compound & symmetry & method & result \\
\hline
Rh2 Sn1 Zn16 & R3m, No. 160 & ML-r2SCAN meta-GGA & ε″ (interband, 1.5 eV) 33.7 \\
Al2 Mg3 S6 & Pnnm, No. 58 & ML-r2SCAN+U shifted to the HSE06 gap & birefringence value (Δn) at λ = 589 nm 0.030 \\
O1 S4 Sr5 & I4, No. 79 & ML-r2SCAN+rVV10 and r2SCAN & maximum longitudinal piezoelectric strain coefficient 4.5 pC/N \\
SrNbP & Pmna & ML-r2SCAN+rVV10 & imaginary dielectric function ε$_2$(633 nm) 10.5 \\